Formula, Space group, Functional, Remark, Result
monoclinic C4H14Al2N2O10P2, P21/c, ML-r2SCAN+rVV10 shifted to the HSE06 gap, -, ideal solar cell efficiency for a 0.5 μm thick absorber with direct absorption only 0.0 %
tetragonal AlCo2Sc2, P4/mbm, ML-r²SCAN, -, abs(P(EF)) 2.6 %
V3Sb contact to 6H-SiC (000-1), -, ML-r2SCAN with HSE06 band edges, this method failed a lab check, p-type Schottky barrier height 1.83 eV
triclinic MoW2O7, P-1, ML-r2SCAN+U and HSE06, -, band center of the strongest IR absorption 589 cm⁻¹
rhombohedral Bi2AuCs5, R-3m, ML-r²SCAN, -, energy distance from the lowest conduction band to the next 0.70 eV
monoclinic Y2Zr2O5, P21/c, ML-r²SCAN, -, average phonon frequency 308 cm⁻¹
orthorhombic CaGe3O7, Pnma, ML-HSE, -, estimated SOC-corrected band gap 4.78 eV
tetragonal CoAl3Sc4, P4/mmm, ML-r²SCAN, -, imaginary part of the interband dielectric function at 1.25 eV 24.5